Rough figures, taken from calculations and perturbed at random.

Density functional theory with approximate r²SCAN+rVV10 with HSE06 band edges puts the conduction offset (film less substrate) for P2/c GdTaO4(11-1) on Pn-3m SiC2N4(100) (remark: 4f levels left out) at about -1.0 eV.
In the case of a rhombohedral BaTiO3(11-20)/tetragonal CuInS2(110) stack, the conduction offset (film less substrate) from approximate r²SCAN+rVV10 with HSE06 band edges is about 0.3 eV.
As for a hexagonal InGaO3(0001)/InSe(0001) [P63/mmc] stack, the conduction offset (film less substrate) with approximate r²SCAN+rVV10 with HSE06 band edges comes out at about 0.8 eV.
Approximate r²SCAN+rVV10 with HSE06 band edges predicts the conduction offset (film less substrate) for a tetragonal GeO2(100)/orthorhombic MgB7(011) stack to be -1.1 eV.
Next is a rhombohedral InSe(0001)/trigonal HfS2(0001) stack, where approximate r²SCAN+rVV10 with HSE06 band edges puts the conduction offset (film less substrate) at 0.16 eV.
Here the conduction offset (film less substrate) for a SiO2(101) [P43212]/perovskite CaSnO3(001) stack is given by approximate r²SCAN+rVV10 with HSE06 band edges as 3.48 eV.
Approximate r²SCAN+rVV10 with HSE06 band edges conduction offset (film less substrate) for a cubic HfO2(111)/orthorhombic GeS(100) stack: about 1.1 eV.
The approximate r²SCAN+rVV10 with HSE06 band edges prediction for the conduction offset (film less substrate) of a hexagonal LaBr3(10-10)/cubic AlP(111)A stack is about 0.4 eV.
Density functional theory with approximate r²SCAN+rVV10 with HSE06 band edges puts the conduction offset (film less substrate) for P21/c La2SiO5(100) on I4/mmm Ca2ZnN2(001) at about 0.61 eV.
Here the conduction offset (film less substrate) for a tetragonal HgI2(001)/orthorhombic Ag2SeO4(001) stack is given by approximate r²SCAN+rVV10 with HSE06 band edges as about -0.14 eV.
As for a hexagonal BN(0001)/tetragonal BaCu2O2(101) stack, the conduction offset (film less substrate) with approximate r²SCAN+rVV10 with HSE06 band edges comes out at 0.11 eV.
What does approximate r²SCAN+rVV10 with HSE06 band edges give for the conduction offset (film less substrate) of P63/mmc WS2(0001) on F-43m AlAs(110)? -0.01 eV.
When I4/mmm KAgO(110) on Pmc21 AlInN2(110) [wurtzite (10-10)] is treated with approximate r²SCAN+rVV10 with HSE06 band edges, the conduction offset (film less substrate) is -0.9 eV.
